Approximate values from a learned model for real and hypothetical materials:

BaAgScSe2S (space group Cmcm) was studied in ML-r²SCAN, where its vibrational free energy at 600 K equals -192 meV atom⁻¹.

Within ML-r²SCAN, ordered Hf₀.₅Ti₀.₅V₃Ga₂C₂ (space group P4mm) is found to have a TD of 572 K.

Within ML-r2SCAN+rVV10, Bi₂VSe₄ (space group P2/m) is found to have an electrical resistivity times electron MFP of 260 ×10⁻¹⁶ Ω m².

YbAg₂P₂ (space group I4/mmm) was studied in ML-r²SCAN, where its ZPVE equals 28.3 meV atom⁻¹.